Machine-learning estimates, not calculations

P-31m BaSb2O6(10-12) on F-43m AlP(100) / surrogate r2SCAN+rVV10 / work of separation: 2.74 J m⁻²
P4/mmm MnGa(001) on P42/nmc Nb4O5(100) / surrogate r2SCAN+rVV10 / work of separation: 3.26 J m⁻²
film of Fm-3m Al(100) on R-3 MgPSe3(0001) / surrogate r2SCAN+rVV10 (remark: this method failed a lab check: work of separation) / work of separation: 0.3 J m⁻²
film of Fm-3m ZrB12(100) on R-3c Ti2O3(01-12) / surrogate r2SCAN+rVV10 / work of separation: 2.71 J m⁻²